Estimates, from a fitted model

Columns: ML-estimated C44 [GPa]; ML-estimated Debye characteristic temperature [kelvin]; ML-estimated thermal conductivity [W/(m K)]; ML-estimated bulk modulus K [gigapascals]; ML-estimated ΔH_f [eV/atom]
Zn5Ga3, 34.0 318 57 73 -0.05
Ge0.7Sn0.3, 44.1 290 7.8 65 0.03
P2Ti2O7, 41.7 463 3.9 47.9 -2.83
VGaO4, 50 514 3.9 111 -2.29
GaRh3, 120 333 20 224 -0.36
Nb0.17Mo0.83, 102 429 120 244 -0.07
HoNi2Bi2C, 29.6 219 9 101 -0.27
Ba2GdTaO6, 61 388 2.8 148 -3.45